Estimated by a model fitted to DFT

Compound & Method & Remark & Work of separation [J/m^2] \\
\hline
orthorhombic vanadium monoboride (111)/orthorhombic yttrium monosilicide (001) & estimated r2SCAN+rVV10 & - & 2.59 \\
hexagonal tantalum disulfide (0001)/tetragonal AgLaOS(001) & estimated r2SCAN+rVV10 & this method failed a lab check: work of separation & 0.99 \\
Fm-3m SrCl2(111) on F-43m BN(111)B & estimated r2SCAN+rVV10 & - & 0.86 \\
D0a TaNi3(100)/orthorhombic ruthenium diphosphide (001) & estimated r2SCAN+rVV10 & this method failed a lab check: work of separation & 3.79 \\